Neural-network predictions for possibly hypothetical materials (not first-principles results):

[ML-r2SCAN with HSE06 band edges] Nb3Ga/ZnO (10-10) Schottky junction (remark: this method failed a lab check): electron barrier height = -0.1 eV
[ML-r2SCAN+U and HSE06] Cs2Tl2CrGeF12 (P-1): total (electronic + ionic) dielectric constant = 9
[ML-DFT (r2SCAN)] Ti-Nb-Mo compound Ti5Nb2Mo4 (P-1): heat of formation = 0.0 eV per atom
[ML-DFT (r2SCAN)] interface between largely disordered Hf3Cr and a-ZrO2, with 4.5 O/nm² at the interface (remark: a learned potential made the glass): work of adhesion W_ad for rigid separation = 4.1 J/m^2
[ML-DFT (PBEsol)] potassium copper antimonide (KCu2Sb) (P-3m1): electrical resistivity at 300 K = 21 micro-ohm cm
[ML-DFT (r2SCAN)] O3Zn2Sn2 (Immm), (001) face: DFT-r2SCAN CO adsorption energy = -0.2 eV
[an ML model of a learned potential] glassy Si25Al5.1Ti4.1O65.8: dens. = 2.3 g/cm³
[ML-DFT (r2SCAN)] W-Pd-Ga compound WPd6Ga (P4/mmm): heat of formation = -0.2 eV per atom
[ML-DFT (r2SCAN)] SrON2 (P1): r2SCAN electronic dielectric constant = 3.1
[ML-r2SCAN+rVV10] C10H16ClCuN4S2 (C2/c): heat of formation = -0.1 eV per atom
[ML-TASK] Re-Al-Sn compound ReAl2Sn (P21/c): predicted E_gap = 0.6 eV
[ML-DFT (r2SCAN)] Cr-Ru-Pt-Rh compound CrRu4Pt2Rh (Cmme): heat of formation = 0.0 eV per atom
[ML-DFT (r2SCAN)] ordered Sn0.25Ge0.75Se (Pm): electronic part of the relative permittivity (ε_el) = 14
[ML-r2SCAN+rVV10 with HSE06 band edges] tetragonal Zr3GeO8 (101) contacted by fcc Rh (100) (remark: this method failed a lab check): electron barrier height = 2.4 eV
[ML-r2SCAN on a learned potential's paths] iridium oxide (P3m1), vacancy-mediated O self-diffusion, path: the easiest: migration energy = 2.5 eV
[ML-DFT (r2SCAN)] BeFeBCO6 (Ama2): average electron effective mass = 29 mₑ
[ML-DFT (r2SCAN)] U2As2Se (I4/mmm), (103) face: WF = 4.0 eV
[ML-hybrid DFT (HSE06)] SiAsSe (P-1): electronic part of the relative permittivity (ε_el) = 7.0
[ML-DFT (r2SCAN)] thulium iron germanide (Tm2FeGe6) (Pbam), (041) face: WF = 4.1 eV
[ML-r2SCAN+rVV10] BiW2P7F24 (R3m), (10-11) face: E_surf = 0.1 J/m^2
[ML-DFT (r2SCAN)] Ti31Mn3Co4H3Au2C31 (F-43m): heat of formation = -0.7 eV per atom
[ML-r2SCAN with HSE06's shift] glassy GeSbTeS (atomic ratio Ge:Sb:Te:S = 30:21:40:9) (remark: a learned potential made the glass; this method failed a lab check): predicted Tauc band gap = 0.5 eV
[ML-r2SCAN+rVV10 with HSE06 band edges] trigonal BaMg2P2 (10-11) contacted by AlB2-type YSi2 (10-11) (remark: this method failed a lab check): electron barrier height = 0.6 eV
[an ML model of a dielectric-dependent hybrid + SOC] junction between Ca0.5Pb0.5TiO3 and La0.5Bi0.5InO3 on a (001) SrTiO3 substrate (remark: this method failed a lab check): ΔE_v (Ca0.5Pb0.5TiO3 relative to La0.5Bi0.5InO3) = 0.4 eV